Machine-learning estimates, not calculations

MgB$_2$ (10$\bar{1}$1) on top of Ti (0001) by surrogate r2SCAN+rVV10 => work of separation 3.9 J/m²
LaCuO$_3$ (01$\bar{1}$2) on top of CdCN$_2$ (11$\bar{2}$0) by surrogate r2SCAN+rVV10 (remark: this method failed a lab check: work of separation) => work of separation 1.2 J/m²
Al (100) on top of P$_2$O$_5$ (100) by surrogate r2SCAN+rVV10 (remark: this method failed a lab check: work of separation) => work of separation 0.3 J/m²
LaCuO$_3$ (11$\bar{2}$0) on top of Ir (110) by surrogate r2SCAN+rVV10 => work of separation 3.1 J/m²
Cmcm TiSi2(010) on Pnma Ca2SiO4(100) by surrogate r2SCAN+rVV10 (remark: this method failed a lab check: work of separation) => work of separation 0.8 J/m²
P-3m1 Ag2F(01-11) on F-43m TaRuSb(110) by surrogate r2SCAN+rVV10 (remark: this method failed a lab check: work of separation) => work of separation 2.2 J/m²
MnO$_2$ (100) on top of MnTiO$_3$ (0001) by surrogate r2SCAN+rVV10 => work of separation 0.9 J/m²
R-3m Al4C3(0001) on P-3m1 Ba3MgNb2O9(0001) by surrogate r2SCAN+rVV10 => work of separation 1.2 J/m²
ZnPdF$_6$ (01$\bar{1}$2) on top of AlN (11$\bar{2}$0) by surrogate r2SCAN+rVV10 => work of separation 2.7 J/m²
CaF$_2$ (110) on top of PbSe (110) by surrogate r2SCAN+rVV10 => work of separation 0.4 J/m²
P4/mmm NbIr(100) on I4/mmm Gd2BiO2(101) by surrogate r2SCAN+rVV10 => work of separation 2.7 J/m²
R-3m B13C2(01-12) on Pna21 CdP2(110) by surrogate r2SCAN+rVV10 (remark: this method failed a lab check: work of separation) => work of separation 2.7 J/m²